Values estimated by a neural network for known or invented materials

With ML-HSE, we obtain for monoclinic Sr4Te2SeS (No. 10) a predicted band gap of 2.43 eV. Calculations on orthorhombic LiBaSb (No. 62) with an ML model of an optimally tuned hybrid with spin-orbit coupling yield a predicted band gap of 1.14 eV.